crystal & symmetry & functional & E$_{f}$ [eV per atom] \\
\hline
C2H16N4O18P2U2 & P-1 & ML-r2SCAN+rVV10 & -1.45 \\
hexagonal In$_{2}$Nb$_{3}$S$_{6}$ & P$\bar{6}$2c, no. 190 & ML-HSE06+D3 & -1.10 \\
cubic PtCa$_{2}$Pd & F$\bar{4}$3m, no. 216 & ML-r2SCAN meta-GGA & -0.76 \\
trigonal Ba$_{4}$Na$_{2}$Ta$_{3}$Cu$_{3}$S$_{18}$ & P$\bar{3}$m1, no. 164 & ML-r2SCAN+rVV10 & -1.24 \\
tetragonal AgV$_{2}$O$_{5}$ & P4/n, no. 85 & ML-r2SCAN+U & -2.01 \\
tetragonal SmRh$_{2}$Si$_{2}$ & I4/mmm, no. 139 & ML-DFT-LDA & -1.20 \\
trigonal Sc$_{3}$Ru$_{2}$Hg & P$\bar{3}$m1, no. 164 & ML-r2SCAN+rVV10 & -0.55 \\
hexagonal La$_{7}$V & P$\bar{6}$2m, no. 189 & ML-DFT-LDA & 0.11 \\
monoclinic ScSi$_{3}$N$_{5}$ & P2$_{1}$/m, no. 11 & ML-r2SCAN meta-GGA & -1.41 \\
orthorhombic Ca$_{6}$Cu$_{2}$Ag & Immm, no. 71 & ML-r2SCAN meta-GGA & -0.09 \\
cubic Mn$_{3}$VS$_{4}$ & Pm$\bar{3}$m, no. 221 & ML-r2SCAN+rVV10 & -1.13 \\
CrPdMg3 & C2/m & ML-r2SCAN meta-GGA & -0.23 \\